CaAuInAl (space group Cmc21) was studied in ML-DFT (r2SCAN), where its states at the Fermi level equals 0.263 per eV per atom.
AgCoMnF₆ (space group P3̄1c) was studied in ML-r2SCAN+U, where its gap slope with pressure equals -98 meV/GPa.
TlIn₁₀SnGe₁₂ (space group P1) was studied in ML-DFT (r2SCAN), where its interband ε2 (3 eV) equals 19.3.
BaV2O6 (space group Pbcn) was studied in ML-hybrid DFT (HSE06), where its volume equals 13.2 Å³/atom.